Estimated by a model fitted to DFT

ML-estimated r²SCAN+rVV10 run on hexagonal Pt2B(0001)/pyrochlore Bi2Ir2O7(100) finished: work of separation = 1.55 J/m²
ML-estimated r²SCAN+rVV10 run on cubic SnF3(100)/skutterudite IrAs3(100) finished: work of separation = 0.34 J/m²
ML-estimated r²SCAN+rVV10 run on paraelectric BaAl2O4(0001)/tetragonal ZrO2(100) finished: work of separation = 2.05 J/m²
ML-estimated r²SCAN+rVV10 run on orthorhombic Mo2C(111)/half-Heusler LiZnN(100) (remark: this method failed a lab check: work of separation) finished: work of separation = 3.24 J/m²
ML-estimated r²SCAN+rVV10 run on C15 PrMg2(110)/CsCl-type TmTl(110) finished: work of separation = 1.96 J/m²
ML-estimated r²SCAN+rVV10 run on Tl(0001) on TiSi(210) (FeB structure) (remark: this method has passed no lab check, and failed one on pairs that react) finished: work of separation = 1.18 J/m²
ML-estimated r²SCAN+rVV10 run on tetragonal WSi2(001)/cubic LaPb3(100) finished: work of separation = 2.22 J/m²
ML-estimated r²SCAN+rVV10 run on tetragonal BaTiO3(210)/tetragonal CsN3(110) finished: work of separation = 0.82 J/m²
ML-estimated r²SCAN+rVV10 run on Ag(111) on Mo2N(100) (anti-anatase structure) (remark: this method has passed no lab check, and failed one on pairs that react) finished: work of separation = 2.25 J/m²
ML-estimated r²SCAN+rVV10 run on hexagonal C(0001)/fcc Pb(111) finished: work of separation = 0.26 J/m²
ML-estimated r²SCAN+rVV10 run on Fm-3m Ba2MgWO6(100) on I4/mmm Ba2ZrO4(001) finished: work of separation = 2.75 J/m²
ML-estimated r²SCAN+rVV10 run on Ce(111) on NiSi2(111) (fluorite structure) (remark: this method has passed no lab check, and failed one on pairs that react) finished: work of separation = 3.11 J/m²
ML-estimated r²SCAN+rVV10 run on Cd(0001) coating on rhombohedral trifluoride-structured AlF3(11−20) (remark: this method failed a lab check: a work of adhesion's change between two substrates) finished: work of separation = 0.25 J/m²
ML-estimated r²SCAN+rVV10 run on cubic LaPb3(110)/hexagonal TaS2(0001) finished: work of separation = 1.43 J/m²
ML-estimated r²SCAN+rVV10 run on Im-3m V(100) on R-3m KYS2(0001) (remark: this method failed a lab check: work of separation) finished: work of separation = 0.26 J/m²
ML-estimated r²SCAN+rVV10 run on cubic ZrB12(111)/bcc W(100) finished: work of separation = 6.19 J/m²
ML-estimated r²SCAN+rVV10 run on cubic SiGe(110)/monoclinic HgCdO2(11-1) finished: work of separation = 1.79 J/m²
ML-estimated r²SCAN+rVV10 run on rhombohedral LiCoO2(0001)/cubic HfO2(110) finished: work of separation = 1.85 J/m²
ML-estimated r²SCAN+rVV10 run on WC-type ZrTe(10-11)/cubic V3Sb(100) finished: work of separation = 2.83 J/m²
ML-estimated r²SCAN+rVV10 run on cubic Nb3Sn(100)/orthorhombic BaI2(100) (remark: this method failed a lab check: work of separation) finished: work of separation = 0.93 J/m²
ML-estimated r²SCAN+rVV10 run on CsCl-type LiTl(100)/orthorhombic PdSi(101) finished: work of separation = 2.03 J/m²
ML-estimated r²SCAN+rVV10 run on antifluorite K2Te(111)/tetragonal AgLaOS(001) finished: work of separation = 0.91 J/m²
ML-estimated r²SCAN+rVV10 run on hexagonal Ti3Se4(10-10)/orthorhombic BaMgF4(010) (remark: this method failed a lab check: work of separation) finished: work of separation = 0.75 J/m²
ML-estimated r²SCAN+rVV10 run on orthorhombic PdSi(101)/hexagonal PbI2(0001) (remark: this method failed a lab check: work of separation) finished: work of separation = 0.41 J/m²